The (10-13) surface plane of CrFePd4 (space group P6_3/mmc, #194) was studied in ML-DFT (r2SCAN), where its surface formation energy equals 1.71 J/m^2.